Estimated by a model fitted to DFT

monoclinic HfO2 (space group P21/c), nearest-neighbour configuration of the Zr-on-Hf substitution and substitutional Li on the Hf site by ML-estimated HSE06 (remark: shallow levels aren't counted) => +1/0 charge-state transition energy above the VBM 0.67 eV